Values estimated by a neural network for possibly hypothetical materials (not calculations).

We ran ML-r²SCAN on a neutral Pd vacancy in tetragonal Hf$_2$MnSi$_2$Pd$_5$Au in No. 119 (Pd-rich) and found that its formation energy is 1.55 eV.
We ran ML-r²SCAN+rVV10 on C18Cl13Br in P-1 and found that its E$_f$ is -0.01 eV atom⁻¹.
We ran ML-r²SCAN on the (001) facet of monoclinic C$_8$H$_2$O$_4$Br$_4$ in No. 12 and found that its IP is 6.11 eV.
When rhombohedral NaVCdHg$_3$Br$_{10}$ in No. 160 is calculated with ML-r²SCAN+rVV10, the predicted VBM–CBM gap is 0.68 eV.
When triclinic K$_3$AsP$_2$S$_6$ in No. 2 is calculated with ML-HSE06, the predicted VBM–CBM gap is 3.11 eV.
When Na2InFeTe4 in I-4 is calculated with ML-r²SCAN+rVV10, the electron effective mass is 5.7 m0.
We ran ML-HSE06 with spin–orbit coupling on the GaAs$_{0.4375}$Sb$_{0.5625}$/MgS$_{0.9375}$Te$_{0.0625}$ heterojunction, strained to InAs$_{0.4375}$P$_{0.5625}$ (110) (remark: this method failed a lab check) and found that its conduction-band offset (MgS$_{0.9375}$Te$_{0.0625}$ minus GaAs$_{0.4375}$Sb$_{0.5625}$) is 0.53 eV.
When hexagonal Ti$_6$MnIn$_2$ intermetallic in No. 189 is calculated with ML-r²SCAN, the ħω_p is 1.81 eV.
When the (103) facet of orthorhombic Y$_3$C$_2$ (yttrium carbide) in No. 70 is calculated with ML-PBEsol, the work function φ is 2.99 eV.
We ran ML-r²SCAN on YV2Ga4 in I4/mmm and found that its modulus of rigidity (G) is 77 GPa.
We ran ML-r²SCAN+rVV10 with HSE06 band edges on a rhombohedral HgIn(11-20) contact to rhombohedral InF$_3$(01-12) (remark: this method failed a lab check) and found that its electron injection barrier is 0.67 eV.
When amorphous Sc$_{0.33}$P$_{0.3}$Ti$_{0.26}$B$_{0.11}$O$_{1.93}$ is calculated with ML-r²SCAN+rVV10 (remark: a learned potential made the glass), the energy of formation from the elements is -3.13 eV atom⁻¹.